Machine-learning estimates for known or invented materials (not simulated directly).

Ni12Sn3Si (Cm)
functional: ML-r²SCAN
intraband plasma frequency: 3.03 eV

AlB₂N₃ (No. 36)
functional: an ML model of a calculation of effective masses (r²SCAN on HSE06's structure, without spin-orbit coupling)
average hole effective mass: 1.17 m₀

Fe6CuAlC (Cmmm)
functional: ML-r²SCAN
shear modulus μ: 70 GPa

Y₂CrZnC (No. 123)
functional: ML-r²SCAN
shear modulus μ: 66 GPa

orthorhombic ScAlO₃(100)/orthorhombic Si₂N₂O(100) heterojunction
functional: ML-r²SCAN+rVV10 with HSE06 band edges
valence band discontinuity ΔEv (positive if higher in ScAlO₃): -0.73 eV

MoMg₂PbS₄ (No. 121), As incorporated on the Mg sublattice (As_Mg)
functional: ML-HSE
remark: further charges may be stable
(−1/0) defect level above the top of the valence band: 1.03 eV

film of Os on CdSe(0001̄)
functional: ML-r²SCAN
interface energy E_int: 1.90 J/m^2

K2Sr3Ti4O11F2 (I4/mmm), (001) surface
functional: ML-r²SCAN+rVV10
ionisation energy: 3.68 eV

Ba₅SnTe₆ (No. 12)
functional: ML-r²SCAN and r²SCAN+rVV10
ε∞: 6.51

Nb3TeI7 (R3m)
functional: ML-r²SCAN+rVV10
electron band mass: 1.72 m₀

Rb₃Ag₉RuBr₆Cl₉ (No. 2)
functional: ML-r²SCAN+rVV10
electron band mass: 11.0 m₀

amorphous Ta₀.₉Ga₀.₁O₂.₄ gate dielectric on GaN
functional: ML-r²SCAN with hybrid band edges
remark: a learned potential made the glass; this method failed a lab check
conduction band discontinuity ΔEc (positive if higher in Ta₀.₉Ga₀.₁O₂.₄): 1.31 eV

Sm3NS3 (Pnma), at 300 K
functional: ML-r²SCAN
lattice contribution to thermal conductivity in the isotopically pure limit: 2.34 W m⁻¹ K⁻¹

Fe₃Cu₄ (No. 12)
functional: ML-r²SCAN, from the Fermi surface
mean intraband plasma frequency: 5.91 eV

AuAcO2 (R-3m)
functional: ML-r²SCAN
remark: without LO-TO splitting
ω_max(Γ): 621 cm⁻¹

tetragonal NaMgAs(001)/hexagonal Si₃N₄(101̄0) heterojunction
functional: ML-r²SCAN+rVV10 with HSE06 band edges
valence band discontinuity ΔEv (positive if higher in NaMgAs): 1.32 eV